# Properties predicted by machine learning (not calculations)

Formula; Symmetry; System; Functional; Remark; Charge-state +2 formation energy (EF at the VB maximum) [eV]
SnO2 (stannic oxide); Pbcn; substitutional sulfur impurity at the oxygen site, growth conditions giving the lowest defect formation energy; ML-r2SCAN with HSE06 band edges; further charges may be stable; -0.5